# Estimates from a network trained on simulations for known or invented materials (not first-principles results)

[ML-r2SCAN + spin-orbit coupling] H11Mo3NO7P2Zn [P-1]: valence spin splitting = 0.00 meV
[ML-r2SCAN+U] Cu3MgO8SrTm2 [P1] (remark: 4f moments left out): lead of parallel spins over the best other order = -99 meV per magnetic atom